# Properties predicted by machine learning for known or invented materials (not first-principles results)

[ML-r²SCAN+SOC] ReSmCs₂N₄ (P2₁/m): spin-orbit-induced spin splitting in the valence band = 0.0 meV